* trigonal Hf<sub>2</sub>LiN<sub>3</sub> (P-3m1), native N interstitial (N<sub>i</sub>), at the defect's most favorable μ limit: ML-r2SCAN with HSE06 band edges (remark: further charges may be stable) formation energy with Fermi level in mid gap 3.9 eV
* monoclinic OS<sub>2</sub>Tb<sub>2</sub> (P2<sub>1</sub>/c), Sb on the S site (SbS), at the defect's most favorable μ limit: ML-r2SCAN with HSE06 band edges (remark: further charges may be stable) formation energy with Fermi level in mid gap 1.8 eV
* tetragonal MgP<sub>2</sub> (P4<sub>3</sub>2<sub>1</sub>2), Au in an interstitial position (Au<sub>i</sub>), at the defect's most favorable μ limit: ML-r2SCAN with HSE06 band edges (remark: further charges may be stable) formation energy with Fermi level in mid gap 1.3 eV
* tetragonal KNa<sub>2</sub>NbS<sub>4</sub> (P-42<sub>1</sub>c), N on the S site (NS), at the defect's most favorable μ limit: ML-r2SCAN+rVV10 with HSE06 band edges (remark: further charges may be stable) formation energy with Fermi level in mid gap 2.4 eV
* cubic Ca<sub>2</sub>Si (Fm-3m), As on the Ca site (AsCa), at the defect's most favorable μ limit: ML-r2SCAN with HSE06 band edges (remark: further charges may be stable) formation energy with Fermi level in mid gap 2.1 eV
* monoclinic GeNiO<sub>3</sub> (P2<sub>1</sub>/c), B in an interstitial position (B<sub>i</sub>): an ML model of the study of a defect (r2SCAN, against HSE06's band edges) (remark: further charges may be stable) defect's formation energy in mid-gap, under the growth that favours it 2.3 eV
* orthorhombic PbSe (Cmcm), H in an interstitial position (H<sub>i</sub>): an ML model of the study of a defect (r2SCAN+rVV10, against HSE06's band edges) (remark: further charges may be stable) defect's formation energy in mid-gap, under the growth that favours it 1.4 eV
* CdZn4Se4S (Imm2), P on S's site, in the growth that favours it most: ML-r2SCAN with HSE06 band edges (remark: further charges may be stable) formation energy with Fermi level in mid gap 0.6 eV
* monoclinic FOY (P2<sub>1</sub>/c), H in an interstitial position (H<sub>i</sub>), at the defect's most favorable μ limit: ML-r2SCAN with HSE06 band edges (remark: further charges may be stable) formation energy with Fermi level in mid gap 1.5 eV
* monoclinic Hf<sub>2</sub>S<sub>6</sub>Te (C2/m), Nb on the Hf site (NbHf), at the defect's most favorable μ limit: ML-r2SCAN+rVV10 with HSE06 band edges (remark: further charges may be stable) formation energy with Fermi level in mid gap 0.7 eV
* CuMn(CO3)2 (P-1), Ga on Cu's site, in the growth that favours it most: ML-r2SCAN with HSE06 band edges (remark: further charges may be stable) formation energy with Fermi level in mid gap 1.4 eV
* orthorhombic N<sub>2</sub>O<sub>3</sub>Zr<sub>3</sub> (Cmcm), Tl on the Zr site (TlZr): an ML model of the study of a defect (r2SCAN, against HSE06's band edges) (remark: further charges may be stable) defect's formation energy in mid-gap, under the growth that favours it 4.0 eV
* monoclinic CsGaP (C2/m), O on the P site (OP), at the defect's most favorable μ limit: ML-r2SCAN+rVV10 with HSE06 band edges (remark: further charges may be stable) formation energy with Fermi level in mid gap 1.8 eV
* monoclinic BaO<sub>3</sub>Sn (P2<sub>1</sub>/m), Sb on the Sn site (SbSn), at the defect's most favorable μ limit: ML-r2SCAN+rVV10 with HSE06 band edges (remark: further charges may be stable) formation energy with Fermi level in mid gap -0.6 eV
* monoclinic CuNb<sub>3</sub>O<sub>8</sub> (P2<sub>1</sub>/c), F on the O site (FO), at the defect's most favorable μ limit: ML-r2SCAN with HSE06 band edges (remark: further charges may be stable) formation energy with Fermi level in mid gap 1.2 eV
* hexagonal GaO<sub>3</sub>Sc (P6<sub>3</sub>/mmc), Ga antisite on the Sc site (GaSc), at the defect's most favorable μ limit: ML-r2SCAN with HSE06 band edges (remark: further charges may be stable) formation energy with Fermi level in mid gap 0.5 eV